Output of a DFT surrogate for known or invented materials:

Calculations on BaY2(P2O7)2 in P-1, triclinic with ML-GW (G₀W₀@r2SCAN) yield a predicted smallest direct gap including spin–orbit coupling (SOC) of 8.93 eV.
With ML-HSE06 hybrid DFT, we obtain for CaInS2I in C2/m, monoclinic a predicted smallest direct gap including spin–orbit coupling (SOC) of 2.62 eV.
With ML-r2SCAN+rVV10, we obtain for Cs3La3HfS8 in R-3, rhombohedral a predicted smallest direct gap including spin–orbit coupling (SOC) of 2.67 eV.
With ML-HSE06 hybrid DFT, we obtain for SrSbTe3 in P212121 a predicted smallest direct gap including spin–orbit coupling (SOC) of 0.67 eV.